Approximate values from a learned model for known or invented materials:

ML-hybrid DFT (HSE06) run on cesium cadmium phosphide CsCdP (Cmcm, No. 63), Se replacing P (SeP) (remark: further charges may be stable) finished: trap level E_t − E_v (+/0) = 1.4 eV
ML-r²SCAN+rVV10 run on potassium technetium mercury bromide K3Tc3Hg2Br19 (P2_1/c, No. 14) finished: CBM effective mass = 8 m0
ML-DFT (r2SCAN) run on Mg-Ag compound Mg2Ag5 (C2/c, No. 15), (31-2) facet finished: surface formation energy = 0.9 J m⁻²
ML-r²SCAN+rVV10 run on Mg(0001)/α-In2Se3 monolayer (octahedral In down) contact finished: rigid work of separation = 3.4 J m⁻²